# Properties predicted by machine learning for possibly hypothetical materials (not simulated directly)

largely disordered Ti₃La deposited on a-HfO₂, interfacial oxygen 7 nm⁻² was studied in ML-DFT (r2SCAN) (remark: a learned potential made the glass; this method failed a lab check), where its effective workfunction Φ_eff equals 3.34 eV.
Within ML-DFT (r2SCAN), a C₂₀H₂₂N₂O(1̄11) slab (space group P1) (from the bulk band edges) is found to have an ionization potential (IP) of 5.34 eV.
HgFePSe (space group R3m) was studied in ML-r2SCAN+rVV10, where its shear modulus of elasticity equals 20.7 GPa.
a SnNi₁₄Nb(100) slab (space group P4/mmm) was studied in an ML model of the study of adsorption in HSE06+D4 (starting from r2SCAN's structures), where its ΔE_ads of H (HSE06-D4) equals -0.99 eV.
the β-(AlₓGa₁₋ₓ)₂O₃ (x = 0.375)/β-Al₀.₂₅In₀.₂₅Ga₁.₅O₃ heterojunction, pseudomorphic on β-Al₀.₇₅Ga₁.₂₅O₃(2̄01) was studied in an ML model of a dielectric-dependent hybrid+SOC (remark: this method failed a lab check), where its valence band discontinuity ΔEv (positive if higher in β-Al₀.₇₅Ga₁.₂₅O₃) equals -0.30 eV.
Within ML-r2SCAN+rVV10, glassy Nb₀.₄₃Y₀.₂₈Si₀.₁₅Zr₀.₁₄O₁.₅₆₁N₀.₃₄₃ (remark: a learned potential made the glass) is found to have a gravimetric density of 4.91 g/cm^3.
Within ML-r2SCAN+rVV10, a neutral S monovacancy in Ag₂ZnAl₄MgLi₂S₁₀ (space group P1̄) (S-rich regime) is found to have an E_f of 3.05 eV.
Within ML-HSE06+SOC, the InₓGa₁₋ₓAs (x = 0.5625)/Cd₀.₃₁₂₅Mg₀.₆₈₇₅S₀.₃₁₂₅Se₀.₆₈₇₅ heterojunction, pseudomorphic on GaAs(001) (remark: this method failed a lab check) is found to have a conduction band discontinuity ΔEc (positive if higher in Cd₀.₃₁₂₅Mg₀.₆₈₇₅S₀.₃₁₂₅Se₀.₆₈₇₅) of 0.51 eV.
Within ML-DFT (r2SCAN), copper(II) sulfide (CuS) (space group P6₃/m) is found to have a shear modulus of elasticity of 16.0 GPa.
TcKF₄ (space group P1̄) was studied in ML-r2SCAN+U, where its mh equals 18.2 m₀.
Within ML-DFT (r2SCAN), Pt₂Pd₂Ir₅ (space group C2/m) is found to have an E_f of 0.07 eV per atom.
a trigonal Ag₂F(011̄1)/Mg₄N₅(110) [Pbam] junction was studied in ML-r2SCAN+rVV10 (remark: this method failed a lab check), where its work of separation equals 1.58 J m-2.
glassy 54.3HfO₂·39.4MgO·6.4Ta₂O₅ was studied in ML-r2SCAN+rVV10 (remark: a learned potential made the glass), where its gravimetric density equals 7.64 g/cm^3.
amorphous Te69Ba24Ti7 oxide was studied in ML-r2SCAN+rVV10 (remark: a learned potential made the glass), where its Young modulus equals 37.5 GPa.
Within ML-r2SCAN with HSE06's shift, glassy Si₀.₈₆Ba₀.₀₉Al₀.₀₅O₁.₄₁₈N₀.₃₁₁ (remark: a learned potential made the glass; this method failed a lab check) is found to have an estimated Tauc band gap of 5.73 eV.
Al₄Na₃H₃S₆ (space group P2₁/c) was studied in ML-DFT (r2SCAN), where its estimated energy gap equals 4.35 eV.
V₂Ga₂SiAgO₉ (space group P3̄) was studied in ML-r2SCAN+U, where its shear modulus of elasticity equals 53 GPa.
Within ML-r2SCAN+U, a UBaRbO₄(110) slab (space group I4mm) is found to have a surface energy of 0.70 J m-2.
crystalline Ni₃Nb deposited on a-ZrO₂, interfacial oxygen 7 nm⁻² was studied in ML-DFT (r2SCAN) (remark: a learned potential made the glass; this method failed a lab check), where its effective workfunction Φ_eff equals 4.42 eV.
Zn₃Mn deposited on a-HfO₂ was studied in ML-DFT (r2SCAN) (remark: a learned potential made the glass; this method failed a lab check), where its effective workfunction Φ_eff equals 3.73 eV.
a Pt₃Mn₃Mg₄₅Ca₄(011̄2) slab (space group R3̄c) was studied in ML-RPBE, where its adsorption energy of CH₃ calculated with the RPBE functional equals 0.49 eV.
Ca21La4Y3Ge8 (space group P-3m1) was studied in ML-DFT (r2SCAN), where its shear modulus of elasticity equals 20.8 GPa.
Ga₂ZnLa₄ (space group R3̄m) was studied in ML-DFT (r2SCAN), where its E_f equals -0.44 eV per atom.
Within ML-DFT (r2SCAN), RbGeIO₆ (space group P312) is found to have an E_f of -1.16 eV per atom.
Within ML-DFT (r2SCAN), Ni₂NbTaB₂ (space group P3m1) is found to have an estimated energy gap of 0.00 eV.
Hf₁₂NiBe₁₁CdCs₂Te₁₂ (space group P1) was studied in ML-r2SCAN+rVV10, where its B0 equals 41.4 GPa.
Hf-site Ta in hafnium titanate (HfTiO₄) (space group P2/c) was studied in ML-hybrid DFT (HSE06) (remark: further charges may be stable), where its (+1/0) thermodynamic transition level above the valence band edge equals 3.82 eV.
Within ML-DFT (r2SCAN), a Sc₃HfSb₂O₃(101̄3) slab (space group P31m) is found to have a workfunction of 3.63 eV.
Within ML-r2SCAN+rVV10, La₆P₂Te₃Se (space group C2/m) is found to have a bare plasma frequency ωpl of 2.82 eV.
glassy Si₀.₉₁La₀.₀₉O₁.₄₉₆N₀.₃₀₆ was studied in ML-r2SCAN+rVV10 (remark: a learned potential made the glass), where its gravimetric density equals 2.83 g/cm^3.
glassy 59.1TiO₂·33.3CaO·7.5P₂O₅ was studied in ML-r2SCAN+rVV10 (remark: a learned potential made the glass), where its gravimetric density equals 3.44 g/cm^3.
Within ML-HSE06+SOC, the Al₀.₇₅Ga₀.₂₅As₀.₃₇₅Sb₀.₆₂₅/Al₀.₅₆₂₅Ga₀.₄₃₇₅As₀.₇₅P₀.₂₅ heterojunction, pseudomorphic on AlSb(001) (remark: this method failed a lab check) is found to have a valence band discontinuity ΔEv (positive if higher in Al₀.₇₅Ga₀.₂₅As₀.₃₇₅Sb₀.₆₂₅) of 0.14 eV.